P4/nmm BiOCl(001) on R-3m Pt2Te3(0001) by ML-r²SCAN+rVV10 (remark: this method failed a lab check) -> interface separation energy 0.30 J m⁻²